NiCuZn4Ti6Sc6 in P-62m was studied in ML-DFT-r2SCAN, where its saturation magnetization equals 0.041 T.

Within ML-DFT-HSE06, Ga2CoF9 in P-3m1 is found to have a saturation magnetization of 0.002 T.

Within ML-r²SCAN+rVV10, ordered In0.875Ga0.125As in F-43m is found to have an elastic modulus of 76 GPa.

Within ML-r²SCAN+U, WLi2F6 in P-31m is found to have a first moment of the normalized phonon density of states of 293 1/cm.

Within ML-r²SCAN+U and HSE06, IrSc2MgO6 in P1 is found to have a magnitude of the hydrostatic piezoelectric coefficient dh of 3.84 pC/N.

Within ML-DFT-r2SCAN, PdAg3La2Sb4 in P-4m2 is found to have a density of states at the Fermi level with spin-orbit coupling of 0.277 per eV per atom.

ZnGa2NiY in Imm2 was studied in ML-DFT-r2SCAN, where its compressional wave velocity equals 4.75 km/s.

BiSH in P3m1 was studied in ML-r²SCAN+rVV10 shifted to the HSE06 gap, where its ordinary refractive index at 589 nm equals 3.54.

K2H3Sb in Pnna was studied in ML-DFT-HSE06, where its volume per atom equals 24.4 Å3/atom.

RuRbOF5 in P1 was studied in ML-DFT-r2SCAN, where its energy separation to the next valence band of the same spin equals 0.108 eV.

benitoite-type SnBaSi3O9 was studied in ML-DFT-r2SCAN, where its average LO phonon energy equals 54.7 meV.

BaLiAuGeSe4 in P-4m2 (at 300 K) was studied in ML-r²SCAN+rVV10, where its percentage contribution of four-phonon processes to the scattering of heat-carrying phonons equals 18.3.

Within ML-DFT-r2SCAN, HfGa2Ba3O8 in P-3m1 is found to have a first-order pressure coefficient of the electronic gap of 56 meV/GPa.

Within ML-DFT-r2SCAN, Sr5B4S in Immm is found to have a DOS at the Fermi level of 0.441 per eV per atom.

Ag4Cu2Zr3 in C2/m was studied in ML-DFT-r2SCAN, where its stiffness coefficient c66 equals 50.8 GPa.

Within ML-r²SCAN+U, CoAl3O6 in R3 (at 300 K) is found to have a heat-capacity-weighted anharmonic linewidth (% of frequency) of 0.55.